| formula | method | remark | result |
|---|---|---|---|
| a-SiO₂/a-HfO₂ interface with Lu–W oxide interlayer (cation ratio 75:25) | ML-r2SCAN | a learned potential made the glass; this method failed a lab check; the HfO2 is largely crystalline | threshold shift -0.121 V |
| Pm-3m ScPt3(100) on Ia-3 Lu2O3(110) | ML-r2SCAN+rVV10 with HSE06 band edges | this method failed a lab check | electron barrier 2.03 eV |